Estimated by a model fitted to DFT

- β-Ga2O3, Cu on Ga's site next to a vacancy of Ga: surrogate HSE06 (remark: shallow levels aren't counted) -2/-3 level relative to the VBM 2.23 eV
- α-Al2O3, F_i defect next to the Ti-on-Al substitution: ML-predicted HSE06 complex binding energy, Ti_Al(0) + F_i(-1) → Ti_Al–F_i(-1) 0.46 eV
- bixbyite In2O3 (space group Ia-3), Ca at a site normally held by In next to C on the O sublattice: ML-estimated HSE06 fixed-charge binding energy (q = +3) 1.85 eV
- m-HfO2, H_i-Na_i complex: estimated HSE06 defect-pair binding energy for H_i(-1) + Na_i(+1) → H_i–Na_i(0) 0.54 eV
- MgO (space group Fm-3m), P_O–V_O pair in charge state +1, rock-salt: surrogate r2SCAN energy barrier for diffusion (excluding formation) 3.11 eV
- AlAs, diffusing La interstitials, q = +3, zinc-blende: ML-predicted r2SCAN activation energy for migration 1.5 eV
- bulk 2H-MoS2, La substituting for Mo with one Ag atom in place of a host Mo atom as its nearest neighbour: ML-estimated HSE06 charge-neutral pair binding energy 1.04 eV
- zinc-blende SiGe, Mn interstitial and one N atom in place of a host Si atom on neighbouring sites, an ordered alloy: ML-HSE06 E_B (neutral) 1.81 eV
- beta-Si3N4 (space group P63/m), Mg-on-Si substitution adjacent to C substituting for N: ML-estimated HSE06 binding energy (positive if they attract) (Fermi level at mid-gap) -1.16 eV
- B4 ZnO, complex of Be in place of one Zn atom and a Cd atom occupying a Zn site: ML-predicted HSE06 E_B (neutral) 0.13 eV
- monoclinic ZrO2, Be_i-Fe_i complex: estimated HSE06 energy released by the reaction Be_i(+2) + Fe_i(+3) → Be_i–Fe_i(+5) -0.93 eV
- zinc-blende ZnTe, Li_Zn substitution paired with Li at a Zn site: ML-HSE06 binding energy (positive if they attract) (between neutral defects) -0.11 eV